Estimates for ideal, clean interfaces

Sc5Si3(10-10) (P63/mcm) on top of CuAl2(101) (I4/mcm) / estimated r2SCAN+rVV10 / separation work 2.83 J m⁻²
NdHg(100) (Pm-3m) on top of BN(100) (F-43m) / estimated r2SCAN+rVV10 (remark: this method failed a lab check: work of separation) / separation work 3.99 J m⁻²
Pm-3m CsPbF3(100) on Cmce Ta3I7(001) / estimated r2SCAN+rVV10 / separation work 0.23 J m⁻²
Pnma BaCO3(001) on Fd-3m Ge(100) / estimated r2SCAN+rVV10 / separation work 0.25 J m⁻²